ML-r2SCAN+rVV10 on a learned potential's paths gives diffusion of interstitial sulfur in Ge19S22 in Amm2 (ion charge: 2, path: the easiest) a migration energy ΔEm of 0.68 eV.
ML-r2SCAN+U gives Fr3MnO4 (francium manganese oxide) in Imm2 (remark: without LO-TO splitting) a highest phonon wavenumber at q = 0 (without LO–TO splitting) of 774 cm^-1.
ML-r2SCAN+U gives the (011) surface of ZnNi9O10 in P-1 (from the bulk band edges) a VBM depth below vacuum of 5.16 eV.
ML-HSE06 with spin–orbit coupling predicts that In0.875Ga0.125As/Al0.8125Ga0.1875As on InP(001) (remark: this method failed a lab check) has a hole barrier from the first layer into the second layer of 0.39 eV.
ML-r2SCAN+rVV10 gives a (2-10)-oriented surface of NaW2SbO8 in P1 a VBM depth below vacuum of 7.19 eV.
ML-DFT-PBEsol gives BaV3NS4 in C2 a predicted bandgap of 0.00 eV.
ML-DFT (r2SCAN) predicts that the PdSn4/Si(110) interface has a specific interfacial energy of 0.64 J m⁻².
ML-r2SCANh gives Ca3SeO6 in R-3 (remark: without LO-TO splitting) a highest phonon wavenumber at q = 0 (without LO–TO splitting) of 733 cm^-1.
ML-DFT (r2SCAN) predicts that Y17Zr12Al4InNi in Amm2 has a ΔHf of -0.14 eV per atom.
ML-r2SCAN+rVV10 predicts that an orthorhombic HfSi2(010)/cubic LaSb(100) stack (remark: this method failed a lab check) has a work of separation of 1.66 J m⁻².
an ML model of the study of adsorption in HSE06+D4 (starting from r2SCAN's structures) gives a (115)-oriented surface of Zn15PdAl4 intermetallic in P4/mmm an adsorption energy ΔE_N calculated with HSE06+D4 of -0.09 eV.
ML-r2SCAN+rVV10 gives a (010)-oriented surface of In3Bi2 intermetallic in C2/c a vacuum work function of 4.09 eV.
ML-r2SCAN+rVV10 with HSE06 band edges gives monolayer WSSe (Se side down) on Tl(0001) (remark: this method failed a lab check) a Schottky barrier to the conduction band of 0.53 eV.
ML-r2SCAN+rVV10 predicts that a cubic Ir(110)/orthorhombic Sc2S3(001) stack (remark: this method failed a lab check) has a work of separation of 2.33 J m⁻².
ML-r2SCAN+U gives DyNi(SeO4)(OH)3 in Pnma (remark: without LO-TO splitting) a highest phonon wavenumber at q = 0 (without LO–TO splitting) of 3775 cm^-1.
ML-r2SCAN with HSE06's shift predicts that amorphous B26Si22Se52 (remark: a learned potential made the glass; this method failed a lab check) has a predicted Tauc bandgap Eg of 2.23 eV.